# Neural-network predictions (not simulated directly)

ML-r2SCAN meta-GGA gives Ba$_2$Au$_3$Al$_4$Ge (space group P$\bar{4}$m2) an imaginary part of the interband dielectric function at 1 eV of 35.
ML-r2SCAN meta-GGA gives ZnPd$_6$B$_2$ (space group P-62m) an imaginary part of the interband dielectric function at 1 eV of 24.
ML-r2SCAN meta-GGA predicts that Y$_4$NS (space group C2/m) has an imaginary part of the interband dielectric function at 1 eV of 21.
ML-r2SCAN meta-GGA gives Ti$_4$MgGa (space group C2/m) an imaginary part of the interband dielectric function at 1 eV of 34.
ML-r2SCAN+rVV10 gives La$_2$Y$_3$LuTe$_6$ (space group C2/m) an imaginary part of the interband dielectric function at 1 eV of 3.1.
ML-r2SCAN meta-GGA predicts that La3Sr2Ag (space group P4/mmm) has an imaginary part of the interband dielectric function at 1 eV of 34.
ML-r2SCAN meta-GGA gives Ti$_6$Ga$_3$Co$_2$Sn$_2$Pd$_3$ (space group C2/m) an imaginary part of the interband dielectric function at 1 eV of 33.
ML-r2SCAN meta-GGA gives Mo$_2$Ir$_5$Pt$_5$ (space group C2/m) an imaginary part of the interband dielectric function at 1 eV of 84.
ML-r2SCAN meta-GGA gives Sc4TaAl3Ni7Pd2 (space group P3m1) an imaginary part of the interband dielectric function at 1 eV of 31.
ML-r2SCAN meta-GGA gives LaO4Sn12 (space group Im-3) an imaginary part of the interband dielectric function at 1 eV of 29.
ML-r2SCAN meta-GGA predicts that SiGaO$_2$ (space group P6$_3$/mmc) has an imaginary part of the interband dielectric function at 1 eV of 1.9.
ML-r2SCAN meta-GGA predicts that Sc$_8$C$_3$OS$_3$ (space group R$\bar{3}$m) has an imaginary part of the interband dielectric function at 1 eV of 7.
ML-r2SCAN meta-GGA predicts that SrPt$_2$Hg$_2$ (space group Pbcn) has an imaginary part of the interband dielectric function at 1 eV of 28.
ML-r2SCAN meta-GGA predicts that SrMgZnInCu$_2$Au$_2$ (space group P$\bar{6}$m2) has an imaginary part of the interband dielectric function at 1 eV of 31.
ML-r2SCAN meta-GGA predicts that Mg$_4$Pt$_2$Sn$_3$ (space group C2/m) has an imaginary part of the interband dielectric function at 1 eV of 35.
ML-r2SCAN meta-GGA predicts that AlHfZr$_2$C (space group P4/mmm) has an imaginary part of the interband dielectric function at 1 eV of 15.